Estimated by a model fitted to DFT

| crystal | theory | remark | result |
|---|---|---|---|
| P-3m1 HfTe$_{2}$(0001)/Pnma BeAl$_{2}$O$_{4}$(100) stack | ML-predicted r2SCAN+rVV10 | this method failed a lab check: work of separation | ideal work of separation (W$_{sep}$) 0.47 J m⁻² |
| Cmcm Hf3AlN(010) on P63/mmc Hf3Al3C5(0001) | ML-predicted r2SCAN+rVV10 | - | ideal work of separation (W$_{sep}$) 3.55 J m⁻² |
| Ibam Ti$_{6}$Ge$_{5}$(011)/Pnma LaScO$_{3}$(111) stack | ML-predicted r2SCAN+rVV10 | this method failed a lab check: work of separation | ideal work of separation (W$_{sep}$) 1.99 J m⁻² |
| Cmcm ScGe(001)/Cmce BaSiN$_{2}$(010) stack | ML-predicted r2SCAN+rVV10 | this method failed a lab check: work of separation | ideal work of separation (W$_{sep}$) 0.61 J m⁻² |
| C2/m Sb2AsS2(20-1) on P-3m1 CaI2(0001) | ML-predicted r2SCAN+rVV10 | - | ideal work of separation (W$_{sep}$) 0.21 J m⁻² |
| Fm-3m PbS(100)/Fm-3m AgCl(100) stack | ML-predicted r2SCAN+rVV10 | - | ideal work of separation (W$_{sep}$) 0.56 J m⁻² |
| I4/mcm Ir$_{3}$Si(001)/Pnma Pt$_{3}$Ge$_{2}$(101) stack | ML-predicted r2SCAN+rVV10 | - | ideal work of separation (W$_{sep}$) 3.39 J m⁻² |
| Os(0001) on top of α-cristobalite-structured SiO$_{2}$(111) | ML-predicted r2SCAN+rVV10 | this method failed a lab check: a work of adhesion's change between two substrates | separation work 0.94 J m⁻² |
| R-3m Ti8C5(01-15) on I4/mmm In(001) | ML-predicted r2SCAN+rVV10 | - | ideal work of separation (W$_{sep}$) 2.42 J m⁻² |
| Ccce AuSn$_{4}$(010)/Fd-3m LaPt$_{2}$(111) stack | ML-predicted r2SCAN+rVV10 | - | ideal work of separation (W$_{sep}$) 2.17 J m⁻² |
| Pnma Ni$_{2}$Si(101)/Imma NiFe$_{2}$O$_{4}$(100) [spinel (110)] stack | ML-predicted r2SCAN+rVV10 | this method failed a lab check: work of separation | ideal work of separation (W$_{sep}$) 2.2 J m⁻² |
| Pm-3m SrHg(110)/P6/mmm YB$_{2}$(11-20) stack | ML-predicted r2SCAN+rVV10 | - | ideal work of separation (W$_{sep}$) 2.14 J m⁻² |